Neural-network predictions for possibly hypothetical materials (not first-principles results):

Q: What does ML-r2SCAN meta-GGA give for the Cr-Fe-Nb compound CrFe$_{2}$Nb$_{9}$ (P4/mmm, No. 123)?
A: The Im ε$_{inter}$ at ħω = 5 eV is 15.1.

Task: estimate the ML-r2SCAN meta-GGA result for the La-Mg-Ag compound La$_{2}$MgAg$_{3}$ (P$\bar{3}$m1, No. 164).
Answer: Im ε$_{inter}$ at ħω = 5 eV 5.82

Task: estimate the ML-r2SCAN meta-GGA result for the Ba-Sr-Sc-Sn compound Ba$_{3}$SrSc$_{8}$Sn$_{8}$ (Cmcm, No. 63).
Answer: Im ε$_{inter}$ at ħω = 5 eV 7.45

Task: estimate the ML-r2SCAN meta-GGA result for the Ti-Co-Zn compound TiCoZn (P4mm, No. 99).
Answer: Im ε$_{inter}$ at ħω = 5 eV 8.9